# Output of a DFT surrogate for real and hypothetical materials

TaIr3 on β-Ga2O3(100)
functional: ML-r2SCAN with HSE06 band edges
remark: this method failed a lab check
electron barrier: 0.7 eV

TiPt8 deposited on CdS(0001)
functional: ML-r2SCAN with HSE06 band edges
remark: this method failed a lab check
electron barrier: 0.2 eV